## CdTbKTe₃As₄S₃₆ (P312)
ML-r2SCAN+rVV10 results
ΔHf: -0.22 eV atom⁻¹